Calculated results with some random noise added

Task: estimate the approximate r2SCAN meta-GGA result for vacancy-mediated ruthenium diffusion on the tungsten sublattice in bcc W.
Answer: migration barrier (in all three dimensions) 1.84 eV

Task: estimate the approximate r2SCAN meta-GGA result for interstitial tin (Sn_i) diffusion in zircon-type ZrSiO4 (q=0).
Answer: migration barrier (along [0 0 1]) 0.22 eV

Task: estimate the approximate r2SCAN meta-GGA result for vacancy-mediated scandium diffusion on the gallium sublattice in β-Ga2O3 (q=-3) (remark: r2SCAN's barrier changed by -0.47 eV from the smaller supercell to the larger, so it may not be converged in the cell's size).
Answer: migration barrier (along [0 1 0]) 1.53 eV

Task: estimate the approximate r2SCAN meta-GGA result for Au migration by the vacancy mechanism in Ag [Fm-3m] (fcc, on Ag's site, paired with a vacancy of Ag).
Answer: migration barrier (in all three dimensions) 1.03 eV

Task: estimate the approximate r2SCAN meta-GGA result for Cu migration by the vacancy mechanism in MgO [Fm-3m] (rock-salt, on Mg's site, paired with a vacancy of Mg, charge -2, unpaired electrons: 1) (remark: The lowest form has the vacancy as far from the guest as the definition allows, so they may repel, and be kept together only by the definition).
Answer: migration barrier (in all three dimensions) 2.3 eV

Task: estimate the approximate r2SCAN meta-GGA result for vacancy-mediated sulfur diffusion on the oxygen sublattice in zircon-type HfSiO4 (q=+2).
Answer: migration barrier (in all three dimensions) 2.92 eV

Task: estimate the approximate r2SCAN meta-GGA result for interstitial tin (Sn_i) diffusion in ordered zinc-blende Si0.5Ge0.5 (q=+2) (remark: In r2SCAN, at the highest saddle, a mostly empty level lies below the host's valence edge, so the defect may not quite hold this charge there; At the highest saddle the closed shell isn't the lowest electronic state).
Answer: migration barrier (in all three dimensions) 1.56 eV

Task: estimate the approximate r2SCAN meta-GGA result for interstitial gold (Au_i) diffusion in rutile GeO2 (q=+3).
Answer: migration barrier (along [0 0 1]) 0.69 eV

Q: What does approximate r2SCAN meta-GGA give for interstitial manganese (Mn_i) diffusion in hexagonal BN (q=0, unpaired electrons: 3)?
A: The migration barrier (within the (0 0 1) plane) is 0.78 eV.

Q: What does approximate r2SCAN meta-GGA give for Ge migration by the interstitial mechanism in SnO2 [P42/mnm] (rutile, charge +4)?
A: The migration barrier (along [0 0 1]) is 0.27 eV.

Q: What does approximate r2SCAN meta-GGA give for interstitial vanadium diffusion in rutile TiO2 (q=+5) (remark: In r2SCAN a form with the displaced host atom further from the guest, or the host further rearranged, lies up to 0.3 eV below the lowest compact form)?
A: The migration barrier (along [0 0 1]) is 0.33 eV.

Task: estimate the approximate HSE06 hybrid DFT result for interstitial silicon (Si_i) diffusion in tetragonal SnO (q=0) (remark: In r2SCAN a form with the displaced host atom further from the guest, or the host further rearranged, lies up to 0.2 eV below the lowest compact form; In r2SCAN, at the lowest form, the triplet lies only +0.07 eV from the closed shell before it relaxes, and no path was calculated in it).
Answer: migration barrier (within the (0 0 1) plane) 2.14 eV

Q: What does approximate HSE06 hybrid DFT give for interstitial germanium (Ge_i) diffusion in diamond-cubic Si (q=0)?
A: The migration barrier (in all three dimensions) is 0.72 eV.

Q: What does approximate r2SCAN meta-GGA give for interstitial bromine (Br_i) diffusion in θ-Al2O3 (q=+1)?
A: The migration barrier (along [0 1 0]) is 0.27 eV.

Task: estimate the approximate r2SCAN meta-GGA result for vacancy-mediated sodium diffusion on the calcium sublattice in fluorite-type CaF2 (q=-3) (remark: The guest and the vacancy have formal charges of one sign, so they may repel, and be kept together only by the definition).
Answer: migration barrier (in all three dimensions) 2.16 eV

Task: estimate the approximate HSE06 hybrid DFT result for vacancy-mediated tellurium diffusion on the silicon sublattice in 3C-SiC (q=+1, unpaired electrons: 1).
Answer: migration barrier (in all three dimensions) 6.39 eV

Q: What does approximate r2SCAN meta-GGA give for C migration by the interstitial mechanism in HfO2 [P21/c] (monoclinic, charge -2)?
A: The migration barrier (within the (1 0 0) plane) is 1.69 eV.

Task: estimate the approximate r2SCAN meta-GGA result for interstitial lanthanum (La_i) diffusion in β-Si3N4 (q=+3).
Answer: migration barrier (along [0 0 1]) 0.37 eV

Q: What does approximate r2SCAN meta-GGA give for interstitial boron (B_i) diffusion in zinc-blende CdTe (q=+3)?
A: The migration barrier (in all three dimensions) is 0.96 eV.

Q: What does approximate HSE06 hybrid DFT give for Cr migration by the interstitial mechanism in AlAs [F-43m] (zinc-blende, charge +1, unpaired electrons: 5)?
A: The migration barrier (in all three dimensions) is 0.92 eV.

Task: estimate the approximate r2SCAN meta-GGA result for interstitial boron (B_i) diffusion in C54 TiSi2.
Answer: migration barrier (along [1 1 0]) 1.35 eV

Task: estimate the approximate r2SCAN meta-GGA result for interstitial carbon (C_i) diffusion in bcc Mo.
Answer: migration barrier (in all three dimensions) 1.22 eV

Q: What does approximate HSE06 hybrid DFT give for vacancy-mediated hafnium diffusion on the zirconium sublattice in monoclinic ZrO2 (q=-4)?
A: The migration barrier (along [0 0 1]) is 2.96 eV.

Q: What does approximate r2SCAN meta-GGA give for interstitial bromine (Br_i) diffusion in zinc-blende BAs (q=-1)?
A: The migration barrier (in all three dimensions) is 1.18 eV.

Task: estimate the approximate HSE06 hybrid DFT result for Fe migration by the vacancy mechanism in GaN [P63mc] (wurtzite, on Ga's site, paired with a vacancy of Ga, charge -3, unpaired electrons: 5).
Answer: migration barrier (within the (0 0 1) plane) 2.24 eV

Task: estimate the approximate r2SCAN meta-GGA result for vacancy-mediated nitrogen diffusion on the oxygen sublattice in hexagonal La2O3 (q=-1) (remark: At the highest saddle the closed shell isn't the lowest electronic state).
Answer: migration barrier (within the (0 0 1) plane) 2 eV

Q: What does approximate r2SCAN meta-GGA give for interstitial zinc (Zn_i) diffusion in wurtzite AlN (q=0)?
A: The migration barrier (within the (0 0 1) plane) is 0.42 eV.

Task: estimate the approximate r2SCAN meta-GGA result for interstitial titanium (Ti_i) diffusion in orthorhombic YF3 (q=+2, unpaired electrons: 2).
Answer: migration barrier (along [0 1 0]) 1.13 eV

Task: estimate the approximate r2SCAN meta-GGA result for interstitial copper (Cu_i) diffusion in wurtzite BeO (q=+1).
Answer: migration barrier (within the (0 0 1) plane) 0.98 eV

Task: estimate the approximate HSE06 hybrid DFT result for interstitial tantalum (Ta_i) diffusion in garnet Y3Al5O12 (q=+2, unpaired electrons: 1) (remark: By the program's test, r2SCAN's top is a crossing of two electronic states, and not a smooth saddle).
Answer: migration barrier (in all three dimensions) 1.87 eV

Task: estimate the approximate r2SCAN meta-GGA result for Cl migration by the interstitial mechanism in SrTiO3 [I4/mcm] (tetragonal, charge +1).
Answer: migration barrier (in all three dimensions) 1.42 eV

Q: What does approximate r2SCAN meta-GGA give for Ti migration by the vacancy mechanism in Co [P63/mmc] (hcp, on Co's site, paired with a vacancy of Co)?
A: The migration barrier (in all three dimensions) is 1.12 eV.